Within ML-r2SCAN, a NiGeTe(100) slab (P2₁/c) is found to have a surface formation energy of 0.5 J/m^2.

the interface between ZrAl₃ and ZnO (10-10) was studied in ML-r2SCAN with HSE06 band edges (remark: this method failed a lab check), where its Schottky barrier to the conduction band equals -0.3 eV.

Within ML-r2SCAN+rVV10 with HSE06 band edges, P6422 TaSi2(10-10) on R-3c Ba3W2O9(11-23) (remark: this method failed a lab check) is found to have a Schottky barrier to the conduction band of 0.7 eV.

a β-Al₀.₇₅In₀.₂₅GaO₃/β-(Al₀.₆₂₅Ga₀.₃₇₅)₂O₃ heterostructure, coherently strained to (010)-oriented β-Al₀.₅Ga₁.₅O₃ was studied in an ML model of a dielectric-dependent hybrid with spin–orbit coupling (remark: this method failed a lab check), where its ΔEv (β-Al₀.₇₅In₀.₂₅GaO₃ relative to β-Al₁.₂₅Ga₀.₇₅O₃) equals 0.1 eV.